At the ML-hybrid DFT (HSE06) level, Na12ScAlTe3O18 (P63/mmc) shows an electronic polarizability of 36.8 Å³ per formula unit.